# Neural-network predictions for known or invented materials

[an ML model of the study of a defect (r²SCAN, against HSE06's band edges)] Ca2GeO4 in No. 62, H interstitial (remark: further charges may be stable): ΔH_f of the defect at E_F = E_VBM + E_g/2 in its most favorable growth limit = 0.6 eV
[ML-DFT (r2SCAN)] Sc11Ga20TcO48 in F222: rigidity modulus = 84 GPa
[ML-r²SCAN+rVV10 with HSE06 band edges] WSe2 in No. 194, Cl substitutional on Se (remark: further charges may be stable): (0/1+) donor level above the valence band = 1.1 eV
[ML-DFT (r2SCAN)] Na3AlP4O13 in No. 17: rigidity modulus = 32 GPa
[ML-hybrid DFT (HSE06)] (100)-oriented Na2LiDyCl6 surface in No. 225, from the bulk band edges (remark: 4f levels left out): E_vac − E_VBM = 8.1 eV
[ML-DFT (r2SCAN)] SrNi3Sb2 in C2/m: formation energy = -0.4 eV atom⁻¹
[ML-DFT (PBEsol)] Bi23Te7 in No. 156: rigidity modulus = 15 GPa
[ML-DFT (r2SCAN)] InLi3P2S8 in No. 15 (remark: without LO-TO splitting): highest-frequency Γ mode without LO–TO splitting = 602 cm-1